Estimated by a model fitted to DFT

With ML-predicted HSE06, we obtain for the vacancy-carbon pair (V_Al–C_O) in α-alumina (remark: shallow levels aren't counted) a (-/3-) transition level above the valence band of 4.65 eV.

With estimated HSE06, we obtain for interstitial Co next to interstitial Ni in CuAu-I ordered InGaAs2 in P-4m2 (an ordered alloy) an Eb for neutral pair from neutral constituents (> 0 is attractive) of 0.2 eV.

With surrogate HSE06, we obtain for the sodium-vacancy pair (Na_i–V_As) in zinc blende gallium arsenide an Eb for p-type limit, EF = Ev (> 0 is attractive) of 0.14 eV.

With ML-estimated HSE06, we obtain for a vacancy of Hf next to a vacancy of Hf in monoclinic HfO2 in P21/c an Eb for V_Hf′′ + V_Hf′′ ⇌ (V_Hf-V_Hf)′′′′ (> 0 is attractive) of 1.39 eV.